Machine-learning estimates, not calculations

Calculations on the MoSi₂ (001)/Os (101̄0) interface with surrogate r2SCAN+rVV10 yield a work of separation W_sep of 4.97 J/m².